All results below come from a machine-learned surrogate that estimates what the named method would give; none is a calculation or measurement. Some random noise has been added.

ML-predicted r2SCAN predicts the segregation energy (energy change on moving the dopant from inside the semiconductor to its most stable interface site) for an interstitial N atom at the junction of Pt7Cu and Si(110) (remark: an idealized interface) to be -1.9 eV.
Turning to a complex of one Pd atom in an interstitial position and the Ba_Zn substitutional defect at nearest-neighbour separation in ZnO (P63mc), the ML-predicted HSE06 neutral complex binding energy amounts to 0.7 eV.
Modelling the Au(111)/B-type pentoxide-type Nb2O5(111) interface with a sheet density of 7.9e14 Cl atoms per cm² (remark: this method failed a lab check: a work of adhesion's change between two substrates) with ML-predicted r2SCAN+rVV10, one finds that the relaxed separation energy per unit area is about 0.3 J/m².
This section concerns interstitial Pt paired with a single Ba atom replacing Si at nearest-neighbour distance in Si (remark: all defects neutral), whose binding energy in ML-predicted HSE06 is 2.6 eV.
The ML-predicted HSE06 prediction for the total binding energy (neutral cluster relative to all its separate neutral parts, positive if bound) of the Al2PV cluster in Ge is 2.4 eV.
